Estimates, from a fitted model

Columns: ML-estimated Youngs modulus [GPa]; ML-estimated shear modulus [GPa]; ML-estimated Debye characteristic temperature [K]; ML-estimated formation enthalpy [eV per atom]; ML-estimated melting point [kelvins]
Ba4SrO5 (I4/m) is 100, 38.5, 299, -2.89, 2100
C₅HfMoNbTiZr is 440, 181, 650, -0.79, 2900
Ba2HfO4 is 160, 62, 376, -3.52, 2400
Fe3.71Ge0.29N0.95 is 180, 64, 377, -0.09, 1300
Pb₃Sc is 32, 11.6, 126, -0.33, 950
ZrNbTaTiVC5 is 460, 192, 674, -0.80, 2900
PPt₃ is 130, 48.4, 204, -0.37, 1400
Fe₄O is 120, 41.1, 308, -0.40, 1400